# A fitted model's guesses for possibly hypothetical materials (not simulated directly)

According to ML-r2SCAN+rVV10 with HSE06 band edges, orthorhombic CsO (010) covered by cubic Rb2S (111) has a valence-band offset (Rb2S minus CsO) of -0.64 eV.
At the ML-DFT (r2SCAN) level, the (110) facet of LuBiSc2(BO3)4 (space group P1, triclinic) (from the bulk band edges) shows an E_vac − E_VBM of 6.86 eV.
At the ML-r2SCAN with HSE06 band edges level, the NbAu2/SiGe (100) interface (remark: this method failed a lab check) shows an E_c − E_F at the interface of 0.68 eV.
According to ML-DFT (r2SCAN), NpTe6O12 (space group R-3) has an E_f of -1.36 eV/atom.